## Ga0.1875Al0.8125N/In0.125Al0.25Ga0.625N interface grown on AlN(0001)
ML-HSE06+SOC results
predicted bandgap of In0.125Al0.25Ga0.625N: 3.12 eV

## NiZnAl intermetallic (space group P-6m2)
ML-r2SCAN meta-GGA results
C12: 115 GPa

## RuSn3 (space group Pnma)
ML-r2SCAN meta-GGA results
largest site-resolved magnetic moment: 0.213 μ_B

## Ho6RhZn5 intermetallic (space group Immm)
ML-r2SCAN meta-GGA results
C66: 47.3 GPa